crystal; symmetry; case; functional; remark; result
Mg₇As₂Bi₂; P4̄m2, no. 115; temperature: 300; ML-DFT-r2SCAN; -; mean lattice thermal conductivity with one isotope of each element at 300 K by the Boltzmann equation in r2SCAN 1.48 W/(m K)
BaAuGaSe₃; C222₁, no. 20; interstitial gold (Auᵢ) diffusion, ion charge: 1, path: the easiest; ML-r2SCAN on a learned potential's paths; -; migration barrier 0.26 eV
Mg₁₅BeNb₃₂O₉₆; C2, no. 5; -; ML-DFT-r2SCAN; without LO-TO splitting; highest zone-center phonon frequency 894 cm⁻¹
Bi(0001) on TaN-ended Ta2N(−12−11) (ε-Fe2N structure); -; -; ML-r2SCAN+rVV10; this method failed a lab check; work of separation 1.52 J/m²